# Approximate values from a learned model for materials that may not exist (not simulated directly)

crystal  space group  method  E_g (r2SCAN, no SOC) [eV]
Bi1 Br6 Cs1 Mg1  #149  ML-r2SCAN meta-GGA  3.9
K2 S6 Te2 U2  #12  ML-r2SCAN meta-GGA  0.6
Ti2S9  P-1  ML-r2SCAN meta-GGA  1.1
C14H13N2O6V  #2  ML-r2SCAN meta-GGA  2.2
C7H18Br2N4OPbS  #2  ML-r2SCAN meta-GGA  3.4
Mn3SrSi8O8N8  P-1  ML-r2SCAN meta-GGA  2.4
GeOSe  P-4  ML-r2SCAN meta-GGA  2.1
Na1 O4 Sc1 Si1  #62  ML-r2SCAN meta-GGA  5.2